Estimated by a model fitted to DFT

With ML-estimated r2SCAN+rVV10, we obtain for P6<sub>3</sub>/mmc Dy(10-10)/Fd-3m YIr<sub>2</sub>(111) a work of separation of 3.64 J m⁻².
With ML-estimated r2SCAN+rVV10, we obtain for Cmcm Y3Ge4(001) on P-3m1 La2O2Se(0001) (remark: this method failed a lab check: work of separation) a work of separation of 1.24 J m⁻².